These calculated values have been blurred a little, so none is exact

crystal  case  theory  migration barrier (in all three dimensions) [eV]
AlAs  vacancy-assisted Ti on Al sites (with V_Al) [-2], zinc-blende  approximate HSE06  2.19